Surrogate-model predictions for materials that may not exist (not simulated directly).

At the ML-r²SCAN level, TiTa₂VC₄ in P2/m shows a magnetisation of 0.004 T.